Surrogate-model predictions for materials that may not exist (not simulated directly).

According to ML-r²SCAN+rVV10, H4Li8N4O2Pb(001) surface (C2221) has a mean of the two principal surface stresses (tension positive) of 0.2 N/m.